Within ML-r2SCAN+rVV10 with HSE06 band edges, the SrF<sub>2</sub>(111)/BeSe(100) heterojunction is found to have a valence offset (film less substrate) of -5.29 eV.